Estimates for ideal, clean interfaces

Formula; Functional; Remark; Work of separation [J/m²]
orthorhombic CrSBr(001) on a tetragonal HfO2(101) substrate; ML-predicted r²SCAN+rVV10; -; 0.24
orthorhombic Ag2GeS3(100) on a monoclinic Y2GeO5(10-1) substrate; ML-predicted r²SCAN+rVV10; -; 0.69
Fd-3m ZnAl2O4(100) on Pm-3m RbMnF3(100); ML-predicted r²SCAN+rVV10; -; 1.89
Fdd2 Sr3As4(110) on Pna21 ZnCl2(100); ML-predicted r²SCAN+rVV10; -; 0.96
cubic CoSi(110) on a tetragonal InGaSb2(001) [zincblende (100)] substrate; ML-predicted r²SCAN+rVV10; this method failed a lab check: work of separation; 1.35
Pbam Y4C5(010) on P63mc MgTe(10-10); ML-predicted r²SCAN+rVV10; this method failed a lab check: work of separation; 1.06
cubic HfRu(100) on a tetragonal CdZnTe2(001) [zincblende (100)] substrate; ML-predicted r²SCAN+rVV10; this method failed a lab check: work of separation; 2.1
Fm-3m Co2FeSi(110) on Pnma NdScO3(100); ML-predicted r²SCAN+rVV10; this method failed a lab check: work of separation; 1.99